Read every value below as a machine-learned estimate of what the stated method would give, not as a calculation or measurement. Some random noise has been added.

The entry for an interstitial Mn atom placed at the amorphous SiO1.22N0.52-on-SiGe(001) interface (remark: an idealized interface; a learned potential made the glass) records the estimated r2SCAN interface segregation energy (lowest-energy interface site minus semiconductor bulk site) as about -1.23 eV.
The best-site segregation energy (interface minus semiconductor interior) that estimated r2SCAN assigns to the Au interstitial at the interface that Ge(001) forms with Tl (remark: an idealized interface) is about -2.6 eV.
For an extra Sc atom between lattice sites at the junction of NbB (relaxed from COD 1511254) and Si(111) (remark: an idealized interface), the estimated r2SCAN solute segregation energy (energy with the dopant at its preferred interface site less that with it in the semiconductor) is about -2.4 eV.
Evaluating the segregation energy (negative when the best interface site is more stable than a site inside the semiconductor) for a single Hf interstitial at the interface between FeGe and Ge(001) (remark: an idealized interface) with estimated r2SCAN gives -3.2 eV.
The short answer is that the estimated r2SCAN interface segregation energy for an extra Fe atom between lattice sites at the interface that Si(001) forms with Zn (remark: an idealized interface) is -1.31 eV.
The interfacial segregation energy (energy at the preferred interface site, taking the semiconductor interior as zero) for an interface between HfGe2 and Si(110) containing B at an interstitial site (remark: an idealized interface), according to estimated r2SCAN, is about -4.42 eV.
For an interstitial H atom where WNi4 meets Si(001) (remark: an idealized interface), we find the estimated r2SCAN solute segregation energy (energy with the dopant at its preferred interface site less that with it in the semiconductor) to be -1.36 eV.
